Estimates, from a fitted model

Columns: ML-estimated band gap energy [electron-volts]; ML-estimated volume per atom V₀ [Å³ per atom]; ML-estimated Debye characteristic temperature [kelvins]; ML-estimated static dielectric constant; ML-estimated compression modulus [GPa]
Ba2BN2I: 3.30 26.8 170 9.2 39
GaAlIn4P2Sb4: 0.74 29.1 250 15.0 59
Ca2YInS5: 2.89 23.4 300 14.3 58
Te13S17Br3: 1.60 27.7 160 22.2 18
Rb3Cs(MoO4)2: 4.72 20.8 200 6.9 25
Li2P0.98As0.02S3: 3.68 18.00 340 9.5 35
Rb1.7Ag0.3CuBiO3: 2.12 20.8 200 11.9 34
Tl2Cu3S6O18: 2.68 13.80 280 8.1 33
W0.1Mo0.9O2: 1.07 11.02 560 18.8 240
Cd0.06Zn0.94O: 3.05 12.26 410 8.6 140
KOsO3: 0.14 12.69 410 39.5 140
Mn0.29Zn0.71SiN2: 3.94 10.95 680 10.0 190
SrMnGe1.88Si0.12O6: 3.35 13.02 410 9.7 90
Cs3La3AgSb3Se14: 1.38 31.4 170 19.5 25
ZrS0.6O1.4 (space group P-3m1): 3.87 13.99 500 16.7 160
Cs2NaGd0.51Y0.49I6: 3.45 45.2 120 7.1 13
K0.7O0.3: 2.73 24.0 280 8.2 29
Ag3TeAsS5: 1.65 23.0 180 12.5 33
ZnAlGaO4: 5.49 9.97 640 9.4 200
Zn0.9Cd0.1S: 3.39 20.3 330 8.4 75
Bi3As2O9: 3.19 13.92 310 36.7 90
SrZnSeO: 3.07 20.7 290 10.4 65
LiGa6Si: 0.94 18.77 320 25.0 57
Ta5IO7 (space group P21/c): 0.73 14.11 310 15.2 130
Na2PdSe2: 1.25 22.5 210 12.8 34
Rb2TeBr4I2: 1.67 37.9 120 9.7 15
LiGdCdSe3: 2.45 24.8 210 14.3 46
Zn0.76Ca2.24O4: 4.13 12.92 480 12.6 110
Mg0.9Zn0.1SiN2: 5.47 10.65 860 9.3 190
K2MgV4O12: 2.69 15.27 390 9.1 49
Nd2BrCN3 (space group Cmmm): 2.91 18.46 270 13.9 74
CdS0.43Se0.57: 1.93 26.7 200 9.3 56